Pd(111)/NiGe(111) (MnP structure) interface / ML-r2SCAN+rVV10 (remark: this method failed a lab check) / ideal work of separation 3.35 J/m2